Values estimated by a neural network for known or invented materials:

With ML-r²SCAN and HSE06, we obtain for Cu2CaBa3O6 (Cm) a magnitude of the hydrostatic piezoelectric strain constant of 0.58 pC/N.